## calcium aluminum telluride (CaAl2Te4) (space group P4/nbm), La substitutional on Ca (La_Ca)
ML-r²SCAN+rVV10 with HSE06 band edges results
remark: further charges may be stable
transition level above valence band (+1/0): 2.0 eV

## silver aluminum sulfide (103) (I-42d) on a bismuth orthosilicate (100) (I-43d) substrate
ML-r²SCAN+rVV10 with HSE06 band edges results
valence offset (film less substrate): 1.4 eV